Estimated by a model fitted to DFT

## CrB-type TaB(111)/trigonal Tm2O2S(01-11) interface
ML-estimated r2SCAN+rVV10 results
remark: this method failed a lab check: work of separation
work of separation: 2 J/m²

## P6/mmm ScB2(11-20) on P42/mnm CrO2(101)
ML-estimated r2SCAN+rVV10 results
work of separation: 3.8 J/m²

## cubic Nb3Pt(110)/orthorhombic CuSe2(010) interface
ML-estimated r2SCAN+rVV10 results
work of separation: 3.9 J/m²

## CsCl-type PrMg(100)/orthorhombic IrGe(011) interface
ML-estimated r2SCAN+rVV10 results
work of separation: 3.4 J/m²

## Pbcm CaNb2O4(010) on R-3m CuInO2(01-12)
ML-estimated r2SCAN+rVV10 results
work of separation: 1.3 J/m²

## hexagonal CuScO2(10-10)/orthorhombic Ca3GeO(110) interface
ML-estimated r2SCAN+rVV10 results
work of separation: 1.4 J/m²

## trigonal SrMg2Bi2(0001)/tetragonal LaCuOS(101) interface
ML-estimated r2SCAN+rVV10 results
work of separation: 1 J/m²

## tetragonal TaAs(103)/cubic Laves phase LuIr2(110) interface
ML-estimated r2SCAN+rVV10 results
work of separation: 3.2 J/m²

## Pmmn RuB2(001) on R-3m Sb2Te3(0001)
ML-estimated r2SCAN+rVV10 results
remark: this method failed a lab check: work of separation
work of separation: 1.4 J/m²

## bct In(110)/tetragonal Nb21S8(100) interface
ML-estimated r2SCAN+rVV10 results
work of separation: 2.2 J/m²

## P4/mbm Mo3B2(100) on Ima2 Sr2In2O5(100)
ML-estimated r2SCAN+rVV10 results
remark: this method failed a lab check: work of separation
work of separation: 4.2 J/m²

## tetragonal MgH2(100)/TiO2(110) (P42/mnm) interface
ML-estimated r2SCAN+rVV10 results
work of separation: 1.1 J/m²

## tetragonal MoB(001)/hexagonal MgTe(10-10) interface
ML-estimated r2SCAN+rVV10 results
remark: this method failed a lab check: work of separation
work of separation: 1 J/m²

## W(110)–PdSi(111) interface
ML-estimated r2SCAN+rVV10 results
remark: this method has passed no lab check, and failed one on pairs that react
work of separation: 4.2 J/m²

## cubic PrH2(111)/orthorhombic BaPdS2(010) interface
ML-estimated r2SCAN+rVV10 results
remark: this method failed a lab check: work of separation
work of separation: 1 J/m²

## tetragonal CuMnAs(001)/monoclinic Pt3Si(10-1) interface
ML-estimated r2SCAN+rVV10 results
work of separation: 3.3 J/m²

## CsCl-type HoMg(100)/hexagonal ZnO(10-10) interface
ML-estimated r2SCAN+rVV10 results
remark: this method failed a lab check: work of separation
work of separation: 3 J/m²

## fcc Cu(110)/orthorhombic Ti9Se2(010) interface
ML-estimated r2SCAN+rVV10 results
work of separation: 2.4 J/m²

## Pm-3m ErMg(100) on P-3m1 SrMg2As2(0001)
ML-estimated r2SCAN+rVV10 results
remark: this method failed a lab check: work of separation
work of separation: 1.5 J/m²

## trigonal BaMg2P2(0001)/tetragonal KInTe2(100) interface
ML-estimated r2SCAN+rVV10 results
work of separation: 0.4 J/m²

## bct In(101)/orthorhombic SrSnO3(010) interface
ML-estimated r2SCAN+rVV10 results
remark: this method failed a lab check: work of separation
work of separation: 1.2 J/m²

## tetragonal MoO2(101)/trigonal AlPO4(0001) interface
ML-estimated r2SCAN+rVV10 results
remark: this method failed a lab check: work of separation
work of separation: 1.7 J/m²

## Al3Sc(111)–MoSi-terminated Mo3Si(001) interface
ML-estimated r2SCAN+rVV10 results
remark: this method has passed no lab check, and failed one on pairs that react
work of separation: 3.2 J/m²

## tetragonal AgInSe2(110)/tetragonal Ba3SiO5(001) interface
ML-estimated r2SCAN+rVV10 results
work of separation: 0.8 J/m²